Output of a DFT surrogate for materials that may not exist (not simulated directly).

Crystal  Symmetry  Case  Method  Result
Sc4YSb5  Immm, No. 71  -  ML-r2SCAN  universal anisotropy index 0.82
Ag2BaSnO4  I-42m  (102) surface, from the bulk band edges  ML-HSE06  electron affinity 4.02 eV
AuRhIr2Ag2Ba6C3  Pmm2, No. 25  -  ML-r2SCAN  cohesive energy with spin-orbit coupling 4.50 eV/atom
Ga2NiSb3  R3m, No. 160  -  ML-r2SCAN+rVV10  net moment 0.000 μB per atom
NaLiH6PdO6  R3m, No. 160  -  ML-r2SCAN  total infrared intensity 11914 km/mol
SrAu2Ge2  P4/nmm  -  ML-r2SCAN  unscreened plasma energy of free electrons 5.14 eV
PtBaSb  P4/nmm, No. 129  -  ML-r2SCAN  elastic constant (C33) 84 GPa
TiZrAs2  P63mc, No. 186  -  ML-r2SCAN  reflectance (633 nm) 49.5 %